Estimated by a model fitted to DFT

Task: estimate the surrogate r2SCAN+rVV10 result for Pm-3m MgPd(111) on Immm V3B4(110).
Answer: W_sep 3.1 J/m^2